Approximate values: calculated results with some random noise added.

With approximate HSE06, the transition level below conduction band (+1/0) for a complex of Ga at the Al position and Ca at the Al position (Ga_{Al}–Ca_{Al}) in sapphire (Al2O3) is 7.87 eV.
Applied to diffusion of Si-site S via Si vacancies in 3C-SiC (1+ charge state, unpaired electrons: 1), approximate r²SCAN gives the migration barrier (in all three dimensions) as about 5.53 eV.
Note that the approximate r²SCAN segregation energy (from the interior of In0.5Al0.5P) for Cu_i at the In0.5Al0.5P/In0.5Ga0.5P(001) heterointerface (0.78×10¹⁴ atoms/cm²) is about 0.1 eV.
The approximate HSE06 result for the transition level above valence band (0/-1) of a complex of N in an interstitial position and Ti at the Si position (N_{i}–Ti_{Si}) in 4H-SiC (P6_3mc, no. 186) (remark: Ti_Si–N_i can rearrange into a lower defect) is 1.5 eV.
Approximate r²SCAN puts the segregation energy (from the interior of GaAs) for the P-on-As substitutional defect at the interface of Al0.25Ga0.75As on (001)-oriented GaAs (1.56×10¹⁴ atoms/cm²) at 0.00 eV.
Applied to Al substituting for Si in plane 2 (site 1, 4 Si neighbors) at the a-Ti0.33Si0.67/Si interface, sample 2, approximate r2SCAN (VASP, relaxed) gives the segregation energy from the bulk as about -0.14 eV.
Q: What is the approximate HSE06 with spin–orbit coupling shift of the electron barrier for wide sample 4 of the Si/amorphous Ti0.50Si0.50 interface with B in place of Si at site 2 of layer 1 (surrounded by 3 Ti and 3 Si)? A: about 0.06 eV.
For the shift of the electron barrier of substitutional Ga on Si site 1 (3 Ge and 1 Si neighbours) in plane 1 of the a-Ti0.50(Si,Ge)0.50/Si0.5Ge0.5 contact (wide sample 10), approximate HSE06 with spin–orbit coupling yields about 0.1 eV.
In approximate r²SCAN, the upper bound on the migration barrier (in all three dimensions) associated with diffusion of interstitial Pd in rutile GeO2 (2+ charge state) is about 1.63 eV.
The short answer is that the approximate r²SCAN segregation energy (from the interior of GaAs) for interstitial O at the GaAs/Ge(110) interface (1.46×10¹⁴ atoms/cm²) is about -0.70 eV.
With exchange and correlation described by approximate r2SCAN+rVV10 with HSE06 band edges, the valence offset (film less substrate) for BeO(10-10) grown on GeS(100) is -3.98 eV.
Modelling a complex of Zn at the Al position and N at the O position (Zn_{Al}–N_{O}) in α-Al2O3 with approximate HSE06, one finds that the metastable transition level above valence band (+1/0) is 1.89 eV.
[approximate r2SCAN+rVV10] The work of separation for the hexagonal C(0001)/Bi2O2Se(112) interface (remark: this method failed a lab check: work of separation) is about 0.35 J/m².
Going by approximate HSE06, the transition level below conduction band (0/-1) for Ba on Hf's site next to Y on Hf's site in monoclinic HfO2 (P21/c) (remark: Ba_Hf–Y_Hf(0) has rearranged away from the named sites; the host may rearrange around Ba_Hf–Y_Hf(0); Ba_Hf–Y_Hf(-1) has rearranged away from the named sites; the host may rearrange around Ba_Hf–Y_Hf(-1)) should be 5.09 eV.
